Properties predicted by machine learning for materials that may not exist (not calculations)

AgZnIn2Te2Se2 (space group C2, monoclinic) by ML-r²SCAN+rVV10 → heat of formation -0.43 eV/atom
SiGe (Ge content 96.875%)/Si0.4375Ge0.46875Sn0.09375 interface on GaAs(001) by ML-HSE06+SOC (remark: this method failed a lab check) → conduction band offset of Si0.4375Ge0.46875Sn0.09375 with respect to Si0.03125Ge0.96875 -0.10 eV
PbTi0.25Ge0.75O3/NaSbO3 interface on KTa0.75Sb0.25O3(001) by an ML model of a dielectric-dependent hybrid+SOC (remark: this method failed a lab check) → conduction band offset of NaSbO3 with respect to PbTi0.25Ge0.75O3 -1.22 eV
aluminum manganese chloride AlMn2Cl5 (space group Imm2, orthorhombic), (1 0 3) surface plane by ML-r²SCAN+rVV10 → E_vac − E_VBM 5.98 eV
Bi4As3Te(0 0 1) (space group Pm, monoclinic) by ML-r²SCAN+rVV10 → surface energy per unit area 0.36 J/m^2
C7H4N4As (space group I-43m, cubic) by ML-r²SCAN+rVV10 → conduction-band effective mass 5.2 m_e
amorphous tantalum-boron-oxygen-hydrogen (69 at.% Ta, 16 at.% B, 5 at.% O and 10 at.% H, ρ = 2.606 g/cm³) by ML-r²SCAN+rVV10 (remark: a learned potential made the glass) → per-atom formation energy -0.03 eV/atom
copper tantalum oxide Cu2Ta2O7 (space group Fd-3m, cubic) by ML-DFT-HSE06 → predicted VBM–CBM gap 2.63 eV
β-Al0.25In0.25Ga1.5O3/β-(Al0.75Ga0.25)2O3 interface on β-AlIn0.25Ga0.75O3(−201) by an ML model of a dielectric-dependent hybrid+SOC (remark: this method failed a lab check) → conduction band offset of β-Al1.5Ga0.5O3 with respect to β-Al0.25In0.25Ga1.5O3 1.10 eV
Ca-La-Ga compound Ca3LaGa2 (space group Pmc2_1, orthorhombic), (0 1 2) surface plane by ML-DFT-r2SCAN → work function φ 2.88 eV
F-43m GaP(100) on R-3m RbDyO2(10-14) by ML-r²SCAN+rVV10 with HSE06 band edges (remark: 4f levels left out) → valence band offset of GaP with respect to RbDyO2 2.49 eV
Pm-3m KMgH3(110) on P3221 CaIr2P2(10-10) by ML-r²SCAN+rVV10 with HSE06 band edges → valence band offset of KMgH3 with respect to CaIr2P2 -2.56 eV
Y-Nb-Ga compound YNb2Ga (space group Cmcm, orthorhombic) by ML-r²SCAN, quasi-harmonic to first order → αV/3 at 300 K (r2SCAN) 8.7 ppm/K
Mg2CdTe3 (space group Cc) by ML-DFT-r2SCAN → ε_elec from r2SCAN 5.66
Sn-Au-Zn compound Sn3Au2Zn (space group P-3m1, trigonal), (10-11) surface plane by ML-DFT-r2SCAN → work function φ 4.37 eV
bilayer MoCu2S4 by ML-r²SCAN+rVV10 (remark: this method failed a lab check) → interfacial work of separation 0.282 J/m^2
1L Sb2Te3/ZrSiTe by ML-r²SCAN+rVV10 → unrelaxed interfacial cleavage energy 0.28 J/m^2
gadolinium yttrium oxide Gd5Y11O24 (space group P1, triclinic) by ML-DFT-r2SCAN (remark: without LO-TO splitting) → highest Γ-point phonon frequency 590 cm^-1
CaNi6Ga4 (space group P-3m1) by ML-DFT-r2SCAN → predicted VBM–CBM gap 0.00 eV
I4/mcm W2B(101) on Pnma SnSe(100) by ML-r²SCAN+rVV10 with HSE06 band edges (remark: this method failed a lab check) → φBn 0.12 eV
Ag-Bi-Au compound Ag2Bi3Au2 (space group I-42m, tetragonal) by ML-DFT-r2SCAN → predicted VBM–CBM gap 0.00 eV
scandium iron silicide Sc4Fe3Si (space group P4/mmm, tetragonal) by ML-DFT-r2SCAN → predicted VBM–CBM gap 0.00 eV
Tl4Mg2OsNbO6F6 (space group I4/mmm, tetragonal) by ML-r²SCAN+rVV10 → G 52 GPa
AuCu on ZnO(000-1) by ML-r²SCAN with HSE06 band edges (remark: this method failed a lab check) → φBn 0.74 eV
BaSc2Xe3F20 (space group C2, monoclinic) by ML-DFT-HSE06 → predicted VBM–CBM gap 4.50 eV
Hg0.625Zn0.375Se0.125Te0.875/Hg0.625Cd0.375S0.375Te0.625 interface on Zn0.4375Cd0.5625Te(001) by ML-HSE06+SOC (remark: this method failed a lab check) → valence band offset of Hg0.625Zn0.375Se0.125Te0.875 with respect to Hg0.625Cd0.375S0.375Te0.625 0.17 eV
terbium manganese boride TbMnB4 (space group Pbam, orthorhombic), (2 1 1) surface plane by ML-DFT-r2SCAN → work function φ 3.90 eV
Os-Nb-In compound Os2NbIn (space group Fm-3m, cubic) by ML-DFT-HSE06 → predicted VBM–CBM gap 0.00 eV
BiSeS (space group Cmc2_1, orthorhombic) by ML-DFT-r2SCAN → optical permittivity ε_opt 13.1
yttrium rhodium oxide YRhO4 (space group C2/c, monoclinic), paired Rh-on-Y and Y-on-Rh antisites, charge: 0 by ML-DFT-r2SCAN → formation energy of a pair of neighbouring anti-site defects 2.70 eV
amorphous Sb53As13Te34 by ML-r²SCAN+rVV10 (remark: a learned potential made the glass) → per-atom formation energy 0.07 eV/atom
Hf-Ti-Tc-Pt compound Hf2Ti9Tc6Pt4 (space group P-43m, cubic) by ML-DFT-r2SCAN → Drude plasma frequency 3.12 eV